A fitted model's guesses for real and hypothetical materials.

| Compound | Space group | Functional | G [GPa] |
|---|---|---|---|
| SrLa2O4 | I-42d | ML-r2SCAN meta-GGA | 49.0 |
| U2O3 | Ia-3 | ML-r2SCAN meta-GGA | 48.4 |